formula & symmetry & case & functional & remark & result \\
\hline
Ag$_3$PSe$_4$ & Pmn2$_1$, #31 & phosphorus-on-selenium antisite defect & ML-DD-RSH-CAM & further charges may be stable & transition level above valence band (+1/0) 0.14 eV \\
amorphous As65Si22Zn13 oxide & - & - & ML-r2SCAN+rVV10 & a learned potential made the glass & density 3.76 g/cm³ \\
NiAuF5 & P-1 & (01-1) surface, from the bulk band edges & ML-r2SCAN & - & ionization energy 8.54 eV \\
trigonal La$_2$O$_3$(0001) covered by bcc W(100) & - & - & ML-r2SCAN+rVV10 & this method failed a lab check & work of separation 2.10 J/m² \\
amorphous 65.8Bi$_2$O$_3$–22.2WO$_3$–5.1Ga$_2$O$_3$–6.8GeO$_2$ (mol%) & - & - & ML-r2SCAN+rVV10 & a learned potential made the glass & Young's modulus 44.4 GPa \\
Rb$_2$Li$_2$AlSe$_6$(010) & Fmm2, #42 & - & ML-r2SCAN+rVV10 & - & surface energy 0.25 J/m2 \\
GdHf$_6$TaO$_{16}$ & P1, #1 & hafnium vacancy & ML-DD-RSH-CAM & further charges may be stable & transition level above valence band (+1/0) 1.85 eV \\
Sr$_3$MnTa$_2$O$_9$ & P4/n, #85 & - & ML-r2SCAN+U & - & mean electron effective mass 1.00 m_e \\
Ra2AuNbO6 & R-3m, No. 166 & - & ML-PBE0 & - & predicted band gap 3.56 eV \\
amorphous Sb60Ge9Te31 & - & - & ML-r2SCAN+rVV10 & a learned potential made the glass & Young's modulus 27.5 GPa \\
MgMn4Fe3Co3Pd2 & P-1 & - & ML-r2SCAN & - & plasma frequency 3.46 eV \\
In$_{0.3125}$Ga$_{0.6875}$As$_{0.875}$Sb$_{0.125}$–AlAs heterointerface (substrate: GaAs(001)) & - & - & ML-HSE06 with spin–orbit coupling & this method failed a lab check & electron barrier from the first layer into the second 0.38 eV \\
Ca2Si & Fm-3m & - & ML-r2SCANh & - & static dielectric constant 15.8 \\
Ca$_2$Au$_4$Ga$_3$Al & P-4m2, #115 & - & ML-r2SCAN & - & plasma frequency 5.48 eV \\
In & I4$_1$/amd, #141 & isolated Cu solute atom & ML-r2SCAN & - & heat of solution from its element 0.71 eV \\
BaNa$_2$SiSe$_4$(001) & I-42m, #121 & - & ML-r2SCAN & - & ionization energy 4.95 eV \\
Ge$_2$Te & Cmcm, #63 & - & ML-r2SCAN+U+rVV10 & - & predicted band gap 0.00 eV \\
Na$_2$Pt(CN)$_4$ & Imma, #74 & - & ML-r2SCAN & - & electronic permittivity 2.65 \\
CaIrTeO$_6$ & P312, #149 & - & ML-r2SCAN & without LO-TO splitting & highest zone-center phonon frequency 683 cm-1 \\
CuPSe(101) & Pnma, #62 & - & ML-r2SCAN+rVV10 & - & work function 5.23 eV \\
a-Ti$_{0.7}$Sn$_{0.3}$O$_2$ in contact with InSb & - & - & ML-r2SCAN with hybrid band edges & a learned potential made the glass; this method failed a lab check & electron barrier 1.75 eV \\
LaZn$_5$(11-21) contact on CaBr$_2$(100) & - & - & ML-r2SCAN+rVV10 with HSE06 band edges & this method failed a lab check & electron barrier 2.24 eV \\
Cu(001) deposited on ZnTiO$_3$(0001) (ilmenite structure) & - & - & ML-r2SCAN+rVV10 with HSE06 band edges & - & electron barrier 1.83 eV \\
Na$_2$Ir$_3$O$_9$ & Cmcm, #63 & - & ML-r2SCAN & - & bulk modulus 90 GPa \\